Estimates, from a fitted model

For each compound: ML-estimated fundamental band gap [electron-volts]; ML-estimated high-frequency dielectric constant; ML-estimated characteristic Debye temperature [K]
HFeCl2 (C2/c) is 3.36, 3.20, 230
CrBr$_{2.4}$Cl$_{0.6}$ is 1.66, 4.44, 180
Eu$_{2}$ScCrO$_{6}$ is 2.29, 4.95, 470
Rb$_{4}$Na$_{2}$Fe$_{3}$SeCl$_{19}$ is 2.05, 3.27, 180
CoInSeTe$_{3}$Y is 0.72, 9.9, 180
Cs$_{0.5}$K$_{0.5}$AsN$_{2}$O$_{8}$ is 3.85, 2.59, 260
TbH$_{3}$ (terbium(III) hydride) is 2.51, 7.1, 430
Cd0.04In0.96Te0.14As0.86 is 0.53, 11.7, 220
LaSbSe$_{2}$S is 0.98, 12.3, 210
Cu$_{0.95}$Ni$_{0.05}$V$_{2}$F$_{12}$ is 2.71, 2.65, 270
Na$_{0.94}$K$_{0.06}$LiMgSe$_{2}$ is 3.39, 4.21, 280
BaLi$_{2}$SiS$_{4}$ is 4.22, 4.40, 310
CsCdGaSe$_{3}$ (C2/c) is 2.54, 4.80, 150
Na5ClO6 is 4.59, 2.24, 410
CsLuO$_{2}$ is 4.64, 3.73, 290
Cu$_{3}$N$_{0.6}$S$_{0.4}$O$_{0.396}$ (Pm$\bar{3}$m) is 1.52, 8.2, 260